Surrogate-model predictions

We ran estimated HSE06 on interstitial Fe with the Si vacancy as its nearest neighbour in diamond cubic Si [Fd-3m] and found that its binding energy (attraction positive) for v_Si(-1) + Fe_i(0) → v_Si–Fe_i(-1) is 2.02 eV.